Properties predicted by machine learning (not calculations)

| formula | space group | case | functional | result |
|---|---|---|---|---|
| ThNb₃Zr₄TeS₂₃ | Pm, No. 6 | carriers: holes | ML-HSE06 with spin-orbit coupling where it matters, averaged at 300 K, over all directions | avg. mh* at the HSE06 level 1.11 m0 |
| Ta₇Mn₂Ni₅O₂₅ | P4̄, No. 81 | - | ML-r2SCAN+U | hole effective mass mh* 12.4 m0 |